Estimated by a model fitted to DFT

Formula, Symmetry, System, Functional, Remark, Result
monoclinic hafnium dioxide, -, Cu_Hf-Ti_Hf associate, estimated HSE06, -, "association energy (Cu_Hf′′′ + Ti_Hf′ → (Cu_Hf-Ti_Hf)′′′′, energy released on pairing) -0.35 eV"
tungstenite (tungsten(IV) sulfide), P6₃/mmc, Mg_W-Hᵢ associate, estimated HSE06, -, "association energy (Mg_W′′ + Hᵢ• → (Mg_W-Hᵢ)′, energy released on pairing) 1.68 eV"
rutile titanium(IV) oxide, -, Ca_Ti-F_O associate, ML-estimated HSE06, shallow levels aren't counted, (+/-) level relative to the valence band maximum 0.55 eV
rhombohedral lanthanum aluminum oxide, -, La_Al-Vac_O associate, estimated HSE06, shallow levels aren't counted, (+/0) level relative to the valence band maximum 4.1 eV